Values estimated by a neural network (not calculations).

crystal	symmetry	system	functional	remark	result
K₀.₅Ag₀.₅Ta₀.₅Nb₀.₅O₃/SrSnO₃ heterojunction on PbZr₀.₂₅Ge₀.₇₅O₃(001)	-	-	an ML model of a dielectric-dependent hybrid + SOC	this method failed a lab check	conduction-band edge of SrSnO₃ above that of K₀.₅Ag₀.₅Ta₀.₅Nb₀.₅O₃ 0.68 eV
Bi3La on amorphous Al2O3	-	-	ML-r²SCAN	a learned potential made the glass	work of adhesion Wad for rigid separation 1.14 J/m^2
film of crystalline W₃TaN₄ on HfO₂	-	-	ML-r²SCAN	a learned potential made the glass	work of adhesion Wad for rigid separation 1.36 J/m^2
melt-quenched amorphous As₅₅Sr₂₃Te₂₂	-	-	ML-r2SCAN+rVV10	a learned potential made the glass	ΔE_form -0.50 eV/atom
a-Nb₄₉Sn₅₁	-	-	ML-r2SCAN with HSE06's shift	a learned potential made the glass; this method failed a lab check	estimated Eg (Tauc) 1.97 eV
Pb	I4₁/amd	isolated Ta solute atom	ML-r²SCAN	-	solution energy relative to the elemental solute 2.28 eV
ZnAlAsS	Pca2₁	-	ML-r2SCAN and r2SCAN+rVV10	-	electronic dielectric constant 6.75
FeAs₃(001) surface	P2₁/c	-	ML-r2SCAN+rVV10	-	γ_surf 1.19 J/m^2
melt-quenched amorphous In₂O₃-Al₂O₃-WO₃-ZnO (24.8 mol% WO₃, 20.2 mol% ZnO and 15.5 mol% Al₂O₃, balance In₂O₃)	-	-	ML-r²SCAN	a learned potential made the glass	low-frequency dielectric constant 14.7
P3̄m1 La₂O₂Se(011̄1)/Fd3̄m Si(110) heterojunction, fit 4	-	-	ML-r2SCAN+rVV10 with HSE06 band edges	-	valence-band edge of La₂O₂Se above that of Si -1.57 eV
La₂O₂(CO₃)	C2/c	-	ML-r²SCAN	-	ε(0) 15.9
Fe₅Pd₆O₁₈	Im3̄	-	ML-r²SCAN	-	bulk elastic modulus 207 GPa
LiTiCoSn	F4̄3m	-	ML-r²SCAN	-	modulus of rigidity (G) 80 GPa
MgZr₈(130) surface	Cmcm	-	ML-GGA-PBEsol	-	WF 3.57 eV
TlGaO₃(202̄1) surface	P6₃/mmc	-	ML-r²SCAN	-	ionization energy 6.57 eV
CaIn₃Si₂Ni₂Au₉	P4mm	-	ML-r²SCAN	-	plasma frequency 4.97 eV
RbAs	P2₁2₁2₁	-	ML-r2SCAN+rVV10	without LO-TO splitting	ω_max(Γ) 211 1/cm
I41/amd TbPO4(110) on I41/amd YVO4(110)	-	-	ML-r2SCAN+rVV10 with HSE06 band edges	4f levels left out	valence-band edge of TbPO₄ above that of YVO₄ 0.00 eV
monolayer ZrS2 on Cr(110)	-	-	ML-r2SCAN+rVV10 with HSE06 band edges	this method failed a lab check	Schottky barrier Φn 0.65 eV
S3Cu4Ge4	Immm	(123) surface	ML-r²SCAN	-	γ_surf 0.33 J/m^2
Rb₂Tl₂Se₃	C2/m	-	ML-HSE06	-	estimated Eg 0.58 eV
Sr₄AlNbO₈	P1̄	-	ML-r²SCAN	-	electron effective mass 1.64 m_e
K₄CdNiPb₂	P1̄	-	ML-r²SCAN	-	effective hole mass 1.68 m_e
CuPbO₂	R3̄m	-	ML-r2SCAN+U	-	electronic dielectric constant 6.22
Zn₇FeNiPtAu	C2/m	-	ML-r²SCAN	-	modulus of rigidity (G) 41.4 GPa
V₆NbRh(314) surface	I4/mmm	-	ML-r²SCAN	-	WF 3.91 eV
CaTi₇Nb₂₂N₃₀	P3̄	-	ML-r²SCAN	-	modulus of rigidity (G) 174 GPa
Fm3̄m Li₂Se(110)/I4̄2d ZnSnAs₂(110) heterojunction	-	-	ML-r2SCAN+rVV10 with HSE06 band edges	-	valence-band edge of Li₂Se above that of ZnSnAs₂ -1.59 eV
Na₄Zn₃Se₅	Pnma	neutral Se vacancy, Se-rich conditions	ML-r²SCAN	-	E_form 3.22 eV
monolayer SnS on CuZn(110)	-	-	ML-r2SCAN+rVV10 with HSE06 band edges	this method failed a lab check	Schottky barrier Φn 0.97 eV
amorphous Si60P40 oxynitride with 17% N	-	-	ML-r²SCAN	a learned potential made the glass	low-frequency dielectric constant 4.65
ZrAg₃(114) surface	I4/mmm	-	ML-r2SCAN+rVV10	-	WF 4.30 eV